{"compound": "Rb3AuSn4", "space_group": "Pmmn", "system": "(110) surface", "method": "ML-DFT (r2SCAN)", "surface energy [J/m²]": 0.21}
{"compound": "non-crystalline Ge16Te73Se11 (at.%)", "method": "ML-r²SCAN+rVV10", "remark": "a learned potential made the glass", "formation energy [eV/atom]": 0.06}
{"compound": "BrK2NO2", "space_group": "Pbca", "method": "ML-DFT (r2SCAN)", "electronic permittivity by r2SCAN": 2.27}
{"compound": "Bi8N3Nb12Te", "space_group": "Amm2", "method": "ML-DFT (r2SCAN)", "plasma frequency [eV]": 2.40}
{"compound": "interface of germanium with Ge0.96875Sn0.03125 on a (001) Si0.75Ge0.25 substrate", "method": "ML-HSE06 with spin–orbit coupling", "remark": "this method failed a lab check", "hole barrier from the first layer into the second [eV]": -0.07}
{"compound": "copper(111) coating on B-terminated aluminium diboride-type niobium diboride (0001)", "method": "ML-r²SCAN+rVV10", "remark": "this method failed a lab check", "work of separation [J/m²]": 3.47}
{"compound": "Zr3Sn on amorphous alumina, with 4.5 interfacial O atoms per nm²", "method": "ML-DFT (r2SCAN)", "remark": "a learned potential made the glass; this method failed a lab check", "effective work function [eV]": 3.80}
{"compound": "O3RuTl", "space_group": "Fd-3m", "method": "ML-DFT (r2SCAN)", "shear modulus [GPa]": 77}